Y6Mg5Zr4Rh10 (space group P4/mbm) by ML-r²SCAN => states at Fermi level 0.470 per eV per atom
La3Ta2In11Ge3Pt4 (space group P-1) by ML-r²SCAN => wavelength (dip in reflectance) 511 nm
Pb3UO6 (space group Pnma) by ML-r²SCAN => minimum lattice thermal conductivity 0.516 W/(m K)
Ba2MgBe9P8 (space group C2/m) by ML-r2SCAN + spin-orbit coupling => valence spin splitting coefficient α 0.0000 eV Å
NaYSe2 (space group C2/c) by ML-vdW-DF-cx => estimated least direct gap 2.11 eV
CrMo2O7F (space group P2/c) by ML-r²SCAN => vibrational free energy (298 K) 53 meV/atom
La4HfMg2V5Sn2 (space group C2) by ML-r²SCAN => Debye temperature 245 K
Cr2Ni6Pt (space group C2/m) by ML-r²SCAN => states at the Fermi level 1.11 per eV per atom